Surrogate-model predictions

formula; method; remark; work of separation [J/m²]
P6̄2m TaN(112̄0) grown on Pm3̄m PrMg(100); ML-predicted r2SCAN+rVV10; -; 3.15
P6₃/mmc K₃P(0001) grown on C2/m Ca₃V₂O₈(201); ML-predicted r2SCAN+rVV10; -; 0.51
Pnnm NiSb₂(010) grown on I4̄2d CuAlS₂(101); ML-predicted r2SCAN+rVV10; this method failed a lab check: work of separation; 0.67
I4/mmm Y₂BiO₂(101) grown on R3̄m YOF(011̄2); ML-predicted r2SCAN+rVV10; this method failed a lab check: work of separation; 1.23
HfGeO₄(001) (scheelite type) covered by Pb(001); ML-predicted r2SCAN+rVV10; this method failed a lab check: a work of adhesion's change between two substrates; 0.44
Pmn2₁ WTe₂(001) grown on P6₃/mmc Ta₂GaC(0001); ML-predicted r2SCAN+rVV10; -; 1.66
I4/mmm NbGa3(101) on Cmcm DyCl3(001); ML-predicted r2SCAN+rVV10; this method failed a lab check: work of separation; 0.63
Ir(001) on TiSi(210) (FeB structure); ML-predicted r2SCAN+rVV10; this method has passed no lab check, and failed one on pairs that react; 5.17
Pnma Cr₃C₂(001) grown on P4₂/mnm CoGa₃(001); ML-predicted r2SCAN+rVV10; -; 3.77
R3̄c Ni₃C(011̄2) grown on Im3̄m Li(110); ML-predicted r2SCAN+rVV10; -; 2.63
MoO₂(010) (tugarinovite type) covered by K(110); ML-predicted r2SCAN+rVV10; this method has passed no lab check, and failed one on pairs that react; 1.4
K(110) on YSi(111) (CrB structure); ML-predicted r2SCAN+rVV10; this method has passed no lab check, and failed one on pairs that react; 0.62